Approximate values from a learned model for known or invented materials (not first-principles results).

crystal & symmetry & method & remark & result \\
\hline
Zr2Co5PtB & Pmm2, no. 25 & ML-r²SCAN, quasi-harmonic to first order & - & average linear CTE at room temperature (r2SCAN) 9.6 ppm/°C \\
CuF(OH) in bilayer form & - & ML-r²SCAN+rVV10 & this method failed a lab check & W_sep 0.862 J/m2 \\
Cmcm HfTe5(010) on P63/mmc Ru(0001) & - & ML-r²SCAN+rVV10 & this method failed a lab check & ideal work of separation 1.60 J/m2 \\
Na3PaSn2S6 & C2/m, no. 12 & ML-HSE06 & - & estimated Eg 1.89 eV \\